ML-DFT-r2SCAN predicts that the germanium–nickel anti-site defect pair in hexagonal Al$_8$Si$_6$Ni$_9$Ge$_3$ in #187 (charge: 0) has an energy to exchange two nearby atoms of 1.24 eV. ML-DFT-r2SCAN gives tetragonal TiZn$_5$Li$_2$S$_8$ in #81 a shear modulus of 22.7 GPa. ML-r2SCAN+rVV10 predicts that amorphous Te$_{0.46}$Se$_{0.35}$Ge$_{0.19}$ (remark: a learned potential made the glass) has a formation energy of -0.03 eV/atom. ML-r2SCAN+rVV10 gives bilayer VRhI4 (remark: this method failed a lab check) a work of separation of 0.246 J/m². ML-DFT-HSE06 gives a neutral O vacancy in Ag3Zn6O6(BO3) in P-62m (O-rich) a defect formation energy of 2.54 eV. ML-DFT-r2SCAN gives Pb3Ni on amorphous ZrO2 (remark: a learned potential made the glass; this method failed a lab check) an effective work function of 4.17 eV. ML-PBEsol with spin–orbit coupling gives MnTi2C3 in P-3m1 a phonon-limited resistivity at 300 K of 41.6 μΩ cm. ML-HSE06 with spin–orbit coupling gives a Zn$_{0.875}$Mg$_{0.125}$Se$_{0.9375}$Te$_{0.0625}$/ZnMgS (Zn content 6.25%) heterostructure grown on GaAs(001) (remark: this method failed a lab check) a hole barrier from the first layer into the second of 1.65 eV. ML-r2SCAN+rVV10 gives a trigonal InGeS(10$\bar{1}$2) slab in #164 a surface energy of 0.79 J/m2. ML-r2SCAN+rVV10 gives amorphous Co68Lu32 oxide (remark: a learned potential made the glass) a density of 7.33 g/cm³. ML-r2SCAN with HSE06 band edges gives PtGa2 on AlN(0001) (remark: this method failed a lab check) an electron barrier of 2.83 eV. ML-DFT-r2SCAN predicts that ReAg on Al$_2$O$_3$, with 2 interfacial O atoms per nm² (remark: a learned potential made the glass; this method failed a lab check) has an effective work function of 4.64 eV. ML-DFT (LDA) predicts that tetragonal SnMg$_5$Ge$_7$B$_2$ in #119 has a shear modulus of 35.4 GPa. ML-DFT-r2SCAN predicts that an orthorhombic TiHfN(001) slab in #62 has a surface energy of 2.34 J/m2. ML-r2SCAN with hybrid band edges gives a 4H-SiC channel with a Be$_{0.8}$Nb$_{0.2}$O$_{1.11}$N$_{0.12}$ dielectric (remark: a learned potential made the glass; this method failed a lab check) an electron barrier of 0.20 eV. ML-DFT-r2SCAN gives orthorhombic GaAuCaO$_4$ in #19 a hole mass of 3.5 m_e. ML-DFT-r2SCAN gives trigonal Zn$_2$CdCs$_3$F$_9$ in #164 a hole mass of 1.85 m_e. ML-RPBE gives the (10-10) surface of ZnH4N3 in P63/mmc an adsorption energy of H by RPBE of 0.35 eV. ML-DFT-HSE06 predicts that amorphous Al45As32Y23 oxide (remark: a learned potential made the glass) has a predicted gap with tail states of 5.02 eV. ML-DFT-r2SCAN gives Cs2SiF6 in Fm-3m a hole mass of 18.5 m_e. ML-DFT-HSE06 predicts that the point defect Ho$_\text{Ca}$ in orthorhombic Ho$_2$CaS$_4$ in #62 (remark: further charges may be stable; 4f levels left out) has a transition level above valence band (+1/0) of 2.46 eV. ML-DFT-r2SCAN gives PrTaB4 in Imma (remark: 4f levels left out) a predicted band gap of 0.00 eV. ML-DFT-HSE06 gives the (100) surface of Ca7V3N9 in P21/m (from the bulk band edges) an ionization energy of 2.58 eV. ML-r2SCAN with HSE06's shift gives amorphous Sb31Te69 (remark: a learned potential made the glass; this method failed a lab check) a predicted Tauc gap of 0.57 eV. ML-r2SCAN+rVV10 with HSE06 band edges gives orthorhombic TiSi(110)/cubic CaTe(100) (remark: this method failed a lab check) an electron barrier of 0.90 eV. ML-r2SCAN+U gives trigonal Fe$_2$Pb$_3$GeO$_9$ in #164 a shear modulus of 81 GPa. ML-DFT-r2SCAN predicts that trigonal Pt$_4$Ag$_8$Cd$_2$Mg in #164 has a shear modulus of 38.1 GPa. ML-DFT-r2SCAN gives orthorhombic Mo$_3$Si$_5$B in #63 a phonon-limited resistivity at 300 K of 35.4 μΩ cm. ML-r2SCAN and HSE06 gives Sr3Cu3Sc4O12 in I4/mcm an electronic permittivity of 4.25. ML-HSEsol gives monoclinic Zn$_2$Mg$_2$TeS$_3$ in #5 (remark: without LO-TO splitting) a top optical phonon of 348 cm-1. ML-r2SCAN+rVV10 with HSE06 band edges gives the point defect Se$_\text{Ga}$ in tetragonal strontium selenogallate in #123 (remark: further charges may be stable) a transition level above valence band (0/-1) of 1.35 eV. ML-DFT-r2SCAN gives amorphous silicon aluminum oxynitride (Si$_{0.83}$Al$_{0.17}$O$_{0.363}$N$_{1.034}$) (remark: a learned potential made the glass) a static dielectric constant of 8.0.